# Estimates from a network trained on simulations

tetragonal Pt2CuAl (P4/mmm), point defect V_Cu (q = 0), Cu-rich / ML-r²SCAN / formation energy 0.98 eV
trigonal NaAcRuH6 (P3m1), point defect V_Ru (q = 0), Ru-rich / ML-r²SCAN / formation energy 2.66 eV
orthorhombic Sr3GaN3 (Cmcm), point defect V_N (q = 0), N-rich / ML-r²SCAN / formation energy 1.13 eV
orthorhombic ordered TiSn1.5Si0.5 (Pmma), point defect V_Si (q = 0), Si-rich / ML-r²SCAN / formation energy 0.88 eV
tetragonal Hf6ThMn2CrN4 (P4/mmm), point defect V_N (q = 0), N-rich / ML-r²SCAN / formation energy 3.95 eV
rhombohedral Ca3Bi2Te6 (R-3m), point defect V_Bi (q = 0), Bi-rich / ML-r2SCAN+rVV10 / formation energy 2.40 eV
monoclinic NiTeO4 (P21/c), point defect V_O (q = 0), O-rich / ML-r²SCAN / formation energy 2.14 eV
trigonal Nb2N (P-31m), point defect V_Nb (q = 0), Nb-rich / ML-r²SCAN / formation energy 3.20 eV
orthorhombic Zn2SbN3 (Cmc21), point defect V_Zn (q = 0), Zn-rich / ML-r²SCAN / formation energy 4.46 eV
rhombohedral Ca2YAgSe4 (R-3m), point defect V_Se (q = 0), Se-rich / ML-r2SCAN+rVV10 / formation energy 3.54 eV
monoclinic Tl3Y(PO4)2 (C2), point defect V_Tl (q = 0), Tl-rich / ML-r²SCAN / formation energy 2.65 eV
orthorhombic Er2RhSi3 (Fddd), point defect V_Er (q = 0), Er-rich / ML-r²SCAN / formation energy 4.83 eV
NaCoMg4Cr4Si5O20(AsO4) (I-4c2), neutral O vacancy, O-rich / ML-r2SCAN+U / formation energy 3.29 eV
hexagonal CaNb4O11 (P6322), point defect V_Nb (q = 0), Nb-rich / ML-r²SCAN / formation energy 14.21 eV
monoclinic Cu2CdSrTe3S (Cm), point defect V_Cu (q = 0), Cu-rich / ML-r2SCAN+rVV10 / formation energy 0.66 eV
Ti8OV2 (C2/m), neutral Ti vacancy, Ti-rich / ML-r²SCAN / formation energy 2.05 eV
SrO (P63/mmc), neutral O vacancy, O-rich / ML-r²SCAN / formation energy 6.67 eV
TaCu3 (I4/mmm), neutral Cu vacancy, Cu-rich / ML-r²SCAN / formation energy 1.38 eV
tetragonal KTlI4 (I4mm), point defect V_Tl (q = 0), Tl-rich / ML-r2SCAN+rVV10 / formation energy 2.08 eV
In5As3Se3 (Cm), neutral As vacancy, As-rich / ML-r²SCAN / formation energy 2.47 eV
FeGe2O4 (Imma), neutral O vacancy, O-rich / ML-r²SCAN / formation energy 3.49 eV
orthorhombic Pu2Ge4In3 (Cmce), point defect V_In (q = 0), In-rich / ML-r²SCAN / formation energy 0.79 eV
monoclinic Na2MnSiO4 (Pc), point defect V_O (q = 0), O-rich / ML-r2SCAN+U / formation energy 5.91 eV
trigonal LiTi2Te4 (P-3m1), point defect V_Ti (q = 0), Ti-rich / ML-r²SCAN / formation energy 2.75 eV
Hf6PtC4 (C2/m), neutral C vacancy, C-rich / ML-r²SCAN / formation energy 2.35 eV
Mg3Si (Cmce), neutral Si vacancy, Si-rich / ML-r²SCAN / formation energy 1.48 eV
orthorhombic La3Si4Sn4 (Immm), point defect V_Si (q = 0), Si-rich / ML-r²SCAN / formation energy -0.18 eV
trigonal Ca3Zn2Cd2As4 (P-3m1), point defect V_Cd (q = 0), Cd-rich / ML-r²SCAN / formation energy 0.12 eV
cubic KScPd6Se8 (Pm-3), point defect V_Se (q = 0), Se-rich / ML-r²SCAN / formation energy 2.47 eV
Tl2Pt9Ge3 (P3m1), neutral Tl vacancy, Tl-rich / ML-r²SCAN / formation energy 1.18 eV
Ag2ZnPbS4 (P-1), neutral S vacancy, S-rich / ML-r2SCAN+rVV10 / formation energy 0.84 eV
SnHf2O6 (I-4), neutral Sn vacancy, Sn-rich / ML-r²SCAN / formation energy 9.80 eV